Ba2 Br9 F3 Pa2 (No. 41) by ML-r2SCAN+rVV10 -> energy of formation -2.6 eV/atom